formula & space group & system & method & mean tensile surface stress (τ$_{11}$ + τ$_{22}$)/2 [N/m] \\
\hline
tetragonal strontium gallium oxide (Sr$_3$Ga$_2$O$_7$) & No. 139 & (100) face & ML-r²SCAN & 1.12 \\
tetragonal thulium beryllium silicide (Tm$_2$BeSi$_2$) & No. 127 & (110) face & ML-r²SCAN & 1.04 \\
orthorhombic titanium gold silicide (TiAuSi) & No. 62 & (101) face & ML-r²SCAN & 1.53 \\
DyTm3O6 & Ia-3 & (110) surface & ML-r²SCAN & 0.34 \\
monoclinic Sc$_4$CSe$_2$S & No. 10 & (111) face & ML-r²SCAN & 1.89 \\
Ba2In3Ti & Cm & (010) surface & ML-r²SCAN & 0.46 \\
orthorhombic GaGeFeS$_3$ & No. 63 & (130) face & ML-r²SCAN & 0.24 \\
Ta3Ti4TcRh10 & Fd-3m & (211) surface & ML-r²SCAN & 2.34 \\